Task: estimate the ML-r²SCAN+rVV10 result for NiAl(110) deposited on Si-terminated A15-structured V3Si(111) (remark: this method failed a lab check).
Answer: work of separation 3.3 J/m²

Q: What does ML-r²SCAN+rVV10 give for Ir(001) deposited on scheelite-structured SrMoO4(001) (remark: this method failed a lab check)?
A: The work of separation is 1.1 J/m².

Task: estimate the ML-r²SCAN+rVV10 result for Fe(110) deposited on BaO-terminated cubic perovskite-structured BaSnO3(001) (remark: this method failed a lab check).
Answer: work of separation 1.0 J/m²

Task: estimate the ML-r²SCAN+rVV10 result for CuAu(101) deposited on V-terminated A15-structured V3Si(001) (remark: this method failed a lab check).
Answer: work of separation 3.4 J/m²

Q: What does ML-r²SCAN+rVV10 give for Mo(110) deposited on tugarinovite-structured MoO2(100) (remark: this method failed a lab check)?
A: The work of separation is 2.8 J/m².

Q: What does ML-r²SCAN+rVV10 give for Pt(111) deposited on wolframite-structured ZnWO4(010) (remark: this method failed a lab check)?
A: The work of separation is 0.9 J/m².

Task: estimate the ML-r²SCAN+rVV10 result for V(110) deposited on C(0001) (graphite type) (remark: this method failed a lab check).
Answer: work of separation 1.7 J/m²

Q: What does ML-r²SCAN+rVV10 give for Li(110) deposited on ZrO2(001) (baddeleyite type) (remark: this method failed a lab check)?
A: The work of separation is 1.6 J/m².

Task: estimate the ML-r²SCAN+rVV10 result for Ni(111) deposited on β-NaFeO2-structured LiGaO2(010) (remark: this method failed a lab check).
Answer: work of separation 1.6 J/m²

Task: estimate the ML-r²SCAN+rVV10 result for TiN(001) deposited on B-type pentoxide-structured Nb2O5(100) (remark: this method failed a lab check).
Answer: work of separation 1.4 J/m²

Task: estimate the ML-r²SCAN+rVV10 result for Al(111) deposited on Ti-terminated Mn5Si3-structured Ti5Si3(10−11) (remark: this method failed a lab check).
Answer: work of separation 2.9 J/m²

Q: What does ML-r²SCAN+rVV10 give for Pb(001) deposited on Sr-terminated orthorhombic perovskite-structured SrHfO3(101) (remark: this method failed a lab check)?
A: The work of separation is 0.5 J/m².

Q: What does ML-r²SCAN+rVV10 give for Pd(111) deposited on MnP-structured IrSi(010) (remark: this method failed a lab check)?
A: The work of separation is 4.1 J/m².

Q: What does ML-r²SCAN+rVV10 give for Al(111) deposited on Hf-terminated aluminium diboride-structured HfB2(0001) (remark: this method failed a lab check)?
A: The work of separation is 3.8 J/m².

Task: estimate the ML-r²SCAN+rVV10 result for Ca(111) on Ti2N(110) (anti-rutile structure) (remark: this method failed a lab check).
Answer: work of separation 1.9 J/m²

Q: What does ML-r²SCAN+rVV10 give for Au(001) deposited on anti-CdI2-structured Nb2C(0001) (remark: this method failed a lab check)?
A: The work of separation is 4.2 J/m².

Task: estimate the ML-r²SCAN+rVV10 result for Bi(0001) deposited on orthorhombic perovskite-structured NaTaO3(120) (remark: this method failed a lab check).
Answer: work of separation 0.2 J/m²

Task: estimate the ML-r²SCAN+rVV10 result for Pt(111) deposited on SiO2(100) (rutile type) (remark: this method failed a lab check).
Answer: work of separation 0.4 J/m²

Task: estimate the ML-r²SCAN+rVV10 result for In(101) deposited on anti-CdI2-structured Nb2C(01−12) (remark: this method failed a lab check).
Answer: work of separation 2.7 J/m²

Task: estimate the ML-r²SCAN+rVV10 result for CoAl(110) on BaO-ended BaTiO3(001) (cubic perovskite structure) (remark: this method failed a lab check).
Answer: work of separation 0.7 J/m²

Q: What does ML-r²SCAN+rVV10 give for Cu3Au(111) deposited on rock salt-structured NbC(001) (remark: this method failed a lab check)?
A: The work of separation is 2.2 J/m².

Task: estimate the ML-r²SCAN+rVV10 result for Re(0001) deposited on scheelite-structured PbWO4(001) (remark: this method failed a lab check).
Answer: work of separation 1.1 J/m²

Q: What does ML-r²SCAN+rVV10 give for Tl(0001) deposited on rock salt-structured HfC(110) (remark: this method failed a lab check)?
A: The work of separation is 2.1 J/m².

Q: What does ML-r²SCAN+rVV10 give for Ag(111) deposited on B-terminated CuAl2-structured W2B(001) (remark: this method failed a lab check)?
A: The work of separation is 2.4 J/m².

Q: What does ML-r²SCAN+rVV10 give for Rh(111) deposited on zircon-structured YPO4(100) (remark: this method failed a lab check)?
A: The work of separation is 0.9 J/m².

Task: estimate the ML-r²SCAN+rVV10 result for Hf(0001) deposited on zircon-structured HfSiO4(100) (remark: this method failed a lab check).
Answer: work of separation 1.7 J/m²

Q: What does ML-r²SCAN+rVV10 give for Cu3Au(111) deposited on zircon-structured HfSiO4(101) (remark: this method failed a lab check)?
A: The work of separation is 1.1 J/m².

Task: estimate the ML-r²SCAN+rVV10 result for Ag(111) on B-ended Mo2B(001) (CuAl2 structure) (remark: this method failed a lab check).
Answer: work of separation 2.4 J/m²

Q: What does ML-r²SCAN+rVV10 give for CuAu(101) deposited on Si3N4(10−10) (β-silicon nitride type) (remark: this method failed a lab check)?
A: The work of separation is 1.7 J/m².

Q: What does ML-r²SCAN+rVV10 give for Mo(110) deposited on TiSi2(001) (C54 type) (remark: this method failed a lab check)?
A: The work of separation is 4.6 J/m².

Task: estimate the ML-r²SCAN+rVV10 result for AgMg(110) deposited on zircon-structured ZrSiO4(100) (remark: this method failed a lab check).
Answer: work of separation 1.0 J/m²

Q: What does ML-r²SCAN+rVV10 give for Cd(0001) deposited on Ca-terminated orthorhombic perovskite-structured CaZrO3(010) (remark: this method failed a lab check)?
A: The work of separation is 0.7 J/m².